Properties predicted by machine learning

ML-r2SCAN run on HfK₂TeO₆ (No. 146) finished: distance to the next valence band = 0.007 eV
ML-r2SCAN+rVV10 run on AgBeTeBr (No. 166) finished: hole mass (in the ab plane) = 0.59 m_e
ML-r2SCAN run on PdRu5 (P-1) finished: width of hyperbolic range = 0.000 eV
ML-r2SCAN run on NbHgSe₃ (No. 129) finished: interband ε2 (5 eV) = 9.5
ML-r2SCAN shifted to the HSE06 gap run on Al₂Ca₃N₄ (No. 58) finished: onset of direct absorption at 10 per μm = 4.34 eV
ML-r2SCAN+rVV10 run on amorphous TaLaYOx (Ta:La:Y = 68:16:16) (remark: a learned potential made the glass) finished: mean bond length = 2.137 Å
ML-r2SCAN+rVV10 run on GaBaN (No. 51) finished: absorption of a small sphere in water (700 to 1350 nm) = 9.2 μm²/μm³
ML-r2SCAN run on Pt₄Pd₄Sr₃ (No. 217) finished: Debye temperature = 242 K